# Surrogate-model predictions for real and hypothetical materials (not first-principles results)

Calculations on orthorhombic CsNiPuS3 in Cmcm with ML-r²SCAN+rVV10 yield a ΔE_f of -1.48 eV/atom.

With ML-r²SCAN+rVV10 with HSE06 band edges, we obtain for the W(110)–1L GaTe interface (remark: this method failed a lab check) a Schottky barrier to the conduction band of 0.71 eV.